These calculated values have been blurred a little, so none is exact.

For the shift in band alignment of Si$_{0.5}$Ge$_{0.5}$ with respect to silicon of lead substituted for germanium or silicon at the interface of Si$_{0.5}$Ge$_{0.5}$ grown on Si(111) (at a coverage of 1.95 × 10¹⁴ atoms cm⁻²) (remark: the alloy is an ordered stand-in), approximate HSE06 yields about -0.01 eV.
Result for N in place of As at the interface of AlAs on GaAs(001) (0.78×10¹⁴ per cm²), approximate r2SCAN level, change in the band discontinuities ΔE$_{v}$ and ΔE$_{c}$ (AlAs minus GaAs): about 0.01 eV.
For phosphorus substituted for nitrogen at the interface of In$_{0.25}$Ga$_{0.75}$N grown on GaN(0001) (at a coverage of 2.85 × 10¹⁴ atoms cm⁻²), approximate r2SCAN gives the change in the band discontinuities ΔE$_{v}$ and ΔE$_{c}$ (In$_{0.25}$Ga$_{0.75}$N minus GaN) as -0.13 eV.
Approximate r2SCAN change in the band discontinuities ΔE$_{v}$ and ΔE$_{c}$ (Al$_{0.5}$Ga$_{0.5}$As minus GaAs) for B in place of Al or Ga at the interface of Al0.5Ga0.5As on GaAs(001) (0.78×10¹⁴ per cm²): 0.0 eV.
Here the change in the band discontinuities ΔE$_{v}$ and ΔE$_{c}$ (In$_{0.5}$Al$_{0.5}$P minus In$_{0.5}$Ga$_{0.5}$P) for bismuth substituted for phosphorus at the interface of In$_{0.5}$Al$_{0.5}$P grown on In$_{0.5}$Ga$_{0.5}$P(001) (at a coverage of 1.55 × 10¹⁴ atoms cm⁻²) is given by approximate HSE06 as -0.04 eV.
The approximate r2SCAN functional places the change in the band discontinuities ΔE$_{v}$ and ΔE$_{c}$ (Al$_{0.5}$Ga$_{0.5}$As minus GaAs) for Sb in place of As at the interface of Al0.5Ga0.5As on GaAs(001) (1.56×10¹⁴ per cm²) at 0.00 eV.
The approximate HSE06 shift in band alignment of Si$_{0.75}$Ge$_{0.25}$ with respect to silicon for nitrogen substituted for germanium or silicon at the interface of Si$_{0.75}$Ge$_{0.25}$ grown on Si(001) (at a coverage of 1.69 × 10¹⁴ atoms cm⁻²) (remark: another sort of site lies lower; the alloy is an ordered stand-in; a nearly equal site gives another shift) is about 0.06 eV.
The value we adopt for the approximate r2SCAN change in the band discontinuities ΔE$_{v}$ and ΔE$_{c}$ (Al$_{0.25}$Ga$_{0.75}$As minus GaAs) of scandium sitting on aluminum or gallium sites where the Al$_{0.25}$Ga$_{0.75}$As layer meets the underlying GaAs(001) (at a coverage of 1.56 × 10¹⁴ atoms cm⁻²) is about 0.01 eV.
Within the approximate r2SCAN approximation, the shift in band alignment of Si$_{0.5}$Ge$_{0.5}$ with respect to silicon for nitrogen substituted for germanium or silicon at the interface of Si$_{0.5}$Ge$_{0.5}$ grown on Si(001) (at a coverage of 1.69 × 10¹⁴ atoms cm⁻²) (remark: another sort of site lies lower; the alloy is an ordered stand-in) takes the value about 0.00 eV.
At the approximate HSE06 level, the shift in band alignment of Si$_{0.75}$Ge$_{0.25}$ with respect to silicon for lead substituted for germanium or silicon at the interface of Si$_{0.75}$Ge$_{0.25}$ grown on Si(110) (at a coverage of 1.19 × 10¹⁴ atoms cm⁻²) (remark: the alloy is an ordered stand-in) is about 0.02 eV.
For the band alignment shift δ(E_Ge − E_Si) of carbon substituted for germanium or silicon at the interface of Ge grown on Si(110) (at a coverage of 1.59 × 10¹⁴ atoms cm⁻²), approximate HSE06 yields 0.0 eV.
